Estimated by a model fitted to DFT

Formula, Symmetry, System, Method, Result
theta-Al2O3, C2/m, vacancy of O next to interstitial K, estimated hybrid DFT (HSE06), "pairing energy (Fermi energy at mid-gap, positive = bound) 0.52 eV"
quartz (SiO₂), "P3₂21, #154", K-Te pair (Kᵢ–Te_O), estimated hybrid DFT (HSE06), "pairing energy (Te_O⁰ + Kᵢ⁺¹ → (Te_O-Kᵢ)⁺¹, positive = bound) 0.36 eV"
wurtzite AlN, -, N-Cl pair (Nᵢ–Clᵢ), ML-predicted hybrid DFT (HSE06), "pairing energy (Fermi energy at mid-gap, positive = bound) 2.11 eV"